{"compound": "tetragonal U-Ti-Zn compound UTi2Zn4", "space_group": "I4/mmm", "system": "zinc vacancy migration, path: the easiest", "method": "ML-r2SCAN on a learned potential's paths", "diffusion barrier [eV]": 0.57}
{"compound": "monoclinic barium yttrium copper oxide (BaYCuO3)", "space_group": "C2/m", "system": "diffusion of interstitial yttrium, ion charge: 1, path: the easiest", "method": "ML-r2SCAN on a learned potential's paths", "diffusion barrier [eV]": 1.76}
{"compound": "orthorhombic ZrFeSiB3", "space_group": "Cmcm", "system": "silicon vacancy migration, path: the easiest", "method": "ML-r2SCAN on a learned potential's paths", "diffusion barrier [eV]": 1.45}
{"compound": "cubic rhodium oxide (RhO2)", "space_group": "Fm-3m", "system": "oxygen vacancy migration, ion charge: -2, path: the easiest", "method": "ML-r2SCAN on a learned potential's paths", "diffusion barrier [eV]": 1.93}
{"compound": "tetragonal Li3AsO4", "space_group": "I41/amd", "system": "lithium vacancy migration, ion charge: 1, path: the easiest", "method": "ML-r2SCAN on a learned potential's paths", "diffusion barrier [eV]": 0.46}
{"compound": "cubic K6O(SO4)2", "space_group": "Fm-3m", "system": "diffusion of interstitial sulfur, ion charge: 2, path: the easiest", "method": "ML-r2SCAN on a learned potential's paths", "diffusion barrier [eV]": 1.05}
{"compound": "Ba2FeTaO6", "space_group": "P21/c", "system": "Ba migration by the vacancy mechanism, charge: 2, path: the easiest", "method": "ML-r2SCAN+U on a learned potential's paths", "diffusion barrier [eV]": 3.99}
{"compound": "rhombohedral magnesium silicide (Mg3Si2)", "space_group": "R-3c", "system": "silicon vacancy migration, path: the easiest", "method": "ML-r2SCAN on a learned potential's paths", "diffusion barrier [eV]": 0.87}
{"compound": "LaBeThN3", "space_group": "P21/m", "system": "Th migration by the vacancy mechanism, charge: 1, path: the easiest", "method": "ML-HSE06 on a learned potential's paths", "diffusion barrier [eV]": 2.39}
{"compound": "SrB2O4", "space_group": "Cmcm", "system": "Sr migration by the vacancy mechanism, charge: 2, path: the easiest", "method": "ML-r2SCAN on a learned potential's paths", "diffusion barrier [eV]": 1.80}
{"compound": "tetragonal Cu2AsSiTe4", "space_group": "I-42m", "system": "diffusion of interstitial copper, ion charge: 1, path: the easiest", "method": "ML-r2SCAN+rVV10 on a learned potential's paths", "diffusion barrier [eV]": 0.18}
{"compound": "orthorhombic sodium magnesium sulfide (Na2MgS2)", "space_group": "Ibam", "system": "sulfur vacancy migration, ion charge: -2, path: the easiest", "method": "ML-r2SCAN+rVV10 on a learned potential's paths", "diffusion barrier [eV]": 0.85}
{"compound": "cubic mercury sulfide (HgS)", "space_group": "F-43m", "system": "diffusion of interstitial sulfur, path: the easiest", "method": "ML-r2SCAN+rVV10 on a learned potential's paths", "diffusion barrier [eV]": 0.15}
{"compound": "tetragonal La-Ni-Ga-Sn compound LaNi2GaSn", "space_group": "P4/nmm", "system": "lanthanum vacancy migration, path: the easiest", "method": "ML-r2SCAN on a learned potential's paths", "diffusion barrier [eV]": 2.39}
{"compound": "monoclinic SrTa(SO4)2", "space_group": "C2/m", "system": "diffusion of interstitial strontium, ion charge: 2, path: the easiest", "method": "ML-r2SCAN on a learned potential's paths", "diffusion barrier [eV]": 1.39}
{"compound": "monoclinic Nd2Sn2TeSe2O13", "space_group": "P2/m", "system": "oxygen vacancy migration, ion charge: -2, path: the easiest", "method": "ML-HSE06 on a learned potential's paths", "diffusion barrier [eV]": 0.82}
{"compound": "PbCa3Te4", "space_group": "Pm-3m", "system": "Ca migration by the vacancy mechanism, charge: 2, path: the easiest", "method": "ML-HSE06 on a learned potential's paths", "diffusion barrier [eV]": 1.46}
{"compound": "trigonal zinc zirconium titanium nitride (Zn2ZrTiN4)", "space_group": "P3m1", "system": "diffusion of interstitial zinc, ion charge: 2, path: the easiest", "method": "ML-HSE06 on a learned potential's paths", "diffusion barrier [eV]": 0.56}
{"compound": "monoclinic C14H21NO2S", "space_group": "P2/c", "system": "carbon vacancy migration, ion charge: 2, path: the easiest", "method": "ML-r2SCAN on a learned potential's paths", "diffusion barrier [eV]": 1.01}
{"compound": "CaSb2O6", "space_group": "Pnma", "system": "O migration by the vacancy mechanism, charge: -2, path: the easiest", "method": "ML-HSE06 on a learned potential's paths", "diffusion barrier [eV]": 1.00}
{"compound": "CaSiN2", "space_group": "Pna21", "system": "Ca migration by the vacancy mechanism, charge: 2, path: the easiest", "method": "ML-r2SCAN on a learned potential's paths", "diffusion barrier [eV]": 0.93}
{"compound": "monoclinic Nd4C3O4", "space_group": "P2/m", "system": "oxygen vacancy migration, ion charge: -2, path: the easiest", "method": "ML-r2SCAN on a learned potential's paths", "diffusion barrier [eV]": 0.91}
{"compound": "MgTe", "space_group": "F-43m", "system": "Te migration by the interstitial mechanism, path: the easiest", "method": "ML-r2SCAN+rVV10 on a learned potential's paths", "diffusion barrier [eV]": 0.25}
{"compound": "monoclinic Sr2Ge6O13", "space_group": "C2/m", "system": "strontium vacancy migration, ion charge: 2, path: the easiest", "method": "ML-HSE06 on a learned potential's paths", "diffusion barrier [eV]": 2.45}